Machine-learning estimates, not calculations

{"compound": "ScSe(100) grown on Al(100)", "method": "estimated r²SCAN+rVV10", "work of separation [J/m²]": 1.5}
{"compound": "Mo₃Ge(100) grown on TbHg(100)", "method": "estimated r²SCAN+rVV10", "work of separation [J/m²]": 3.25}